Learned estimates of DFT results for known or invented materials (not calculations).

Calculations on VGeRhPt [Pmmm, orthorhombic] with ML-r2SCAN yield a daylight transmission at 10 nm thickness of 15.5 %.
With ML-r2SCAN, we obtain for Mg2Pd2As [Immm] an inverse volume compressibility of 90 GPa.
With ML-r2SCAN+rVV10, we obtain for Ca8As5H [I-4, tetragonal] an electron density-of-states effective mass of 5.5 mₑ.
Calculations on a neutral Co monovacancy (VCo) in Ba8RhCo5 [I-4, tetragonal] (Co-rich growth conditions) with ML-r2SCAN yield a change in total magnetic moment of 1.45 Bohr magnetons.
With ML-r2SCAN, we obtain for Al3AsO3 [C2/m] an E-modulus of 166 GPa.
With ML-r2SCAN, we obtain for La3AgC [I4/mcm, tetragonal] a Debye sound velocity v_D of 1.94 km/s.
Calculations on Ni2La3Ti(PO4)6 [P1] with ML-r2SCAN+U shifted to the HSE06 gap yield a direct optical absorption onset E_onset at 10 μm⁻¹ of 1.78 eV.
Calculations on amorphous Y0.58Zr0.3Ti0.12O1.71 with ML-r2SCAN+rVV10 (remark: a learned potential made the glass) yield an average cation coordination of 6.35.
Calculations on C at the S position (CS) in HfS2 [R-3m, rhombohedral] (at the chemical potential limit most favorable to the defect) with ML-r2SCAN+rVV10 with HSE06 band edges (remark: further charges may be stable) yield an energy of formation for net charge -1 with the electron chemical potential at the VBM of 4.40 eV.
With ML-r2SCAN, against HSE06's band edges, we obtain for interstitial B (B_i) in SrMg2O3 [Immm, orthorhombic] an energy separation between the deepest defect level and the nearest band edge of 1.87 eV.
With ML-r2SCAN+rVV10, we obtain for ZrFe3CuF18 [Ccce, orthorhombic] a magnetic moment of 0.013 μB per atom.
Calculations on NiRh2Ga4 [R-3m, rhombohedral] with ML-r2SCAN yield a Fermi-level DOS including spin-orbit effects of 0.406 per eV per atom.
Calculations on Mg2Pd3Ni3 [Pmmm, orthorhombic] with ML-r2SCAN yield an average interband dielectric loss factor ε″ over the 800–2500 nm band of 39.6.
Calculations on Au2Sn [P21/m, monoclinic] with ML-r2SCAN yield a formation energy per atom including spin-orbit coupling of -0.02 eV/atom.
With ML-HSE06+SOC, we obtain for In0.5625Ga0.4375As/InAs on GaSb(001) a predicted energy gap of In0.5625Ga0.4375As of 0.256 eV.
Calculations on C11H8BrGa3O [P-1, triclinic] with ML-r2SCAN+rVV10 shifted to the HSE06 gap yield a Δn(589 nm) of 0.30.